Estimated by a model fitted to DFT

Pt3Sn(111)/B-terminated YB2(0001) was studied in estimated r²SCAN+rVV10 (remark: this method has passed no lab check, and failed one on pairs that react), where its work of interfacial separation per unit area equals 4.01 J m-2.
Within estimated r²SCAN+rVV10, a film of NiSi2(110) [Fm-3m] on Pt(110) [Fm-3m] is found to have an interface separation energy of 4.51 J m-2.
a film of TaIrTe4(001) [Pmn21] on Ba3Nb2O8(01-12) [R-3m] was studied in estimated r²SCAN+rVV10 (remark: this method failed a lab check: work of separation), where its interface separation energy equals 0.36 J m-2.
Within estimated r²SCAN+rVV10, Pm-3m NiAl(110) on R-3m KPrS2(10-14) (remark: this method failed a lab check: work of separation) is found to have an interface separation energy of 0.91 J m-2.
a film of BiVO4(010) [C2/c] on Li3As(0001) [P63/mmc] was studied in estimated r²SCAN+rVV10, where its interface separation energy equals 1.05 J m-2.
Fm-3m ZrO2(111) on Immm Na2PtO2(001) was studied in estimated r²SCAN+rVV10, where its interface separation energy equals 0.71 J m-2.
Within estimated r²SCAN+rVV10, a film of Bi2Te2Se(0001) [R-3m] on BN(111)B [F-43m] is found to have an interface separation energy of 0.68 J m-2.
Within estimated r²SCAN+rVV10, a film of Nb3Au(110) [Pm-3n] on InP(110) [F-43m] (remark: this method failed a lab check: work of separation) is found to have an interface separation energy of 3.22 J m-2.
a film of MgAu(110) [Pm-3m] on TiW(100) [Fd-3m] [bcc (100)] was studied in estimated r²SCAN+rVV10, where its interface separation energy equals 2.67 J m-2.
Within estimated r²SCAN+rVV10, a film of RuB2(100) [Pmmn] on WS2(0001) [P63/mmc] (remark: this method failed a lab check: work of separation) is found to have an interface separation energy of 0.72 J m-2.
Within estimated r²SCAN+rVV10, a film of BaCeO3(010) [Pnma] on Sr2ZnN2(001) [I4/mmm] is found to have an interface separation energy of 0.89 J m-2.
a film of CuS(0001) [P63/mmc] on CuAl2(211) [I4/mcm] was studied in estimated r²SCAN+rVV10, where its interface separation energy equals 1.77 J m-2.